Estimates from a network trained on simulations for materials that may not exist (not first-principles results):

With ML-r2SCAN meta-GGA, we obtain for Ni6Zr7S14 [P3] an optical dielectric constant calculated with r2SCAN of 18.1.

Calculations on the (0001) surface of SmAu3In7 [R-3c] with ML-r2SCAN meta-GGA yield a work function Φ of 4.04 eV.

Calculations on TiZr/Al2O3 with ML-r2SCAN meta-GGA (remark: a learned potential made the glass) yield an unrelaxed Wad of 3.97 J/m^2.

Calculations on Ca5Ni16H19 [P4/mmm] with ML-r2SCAN meta-GGA yield a G-modulus of 63 GPa.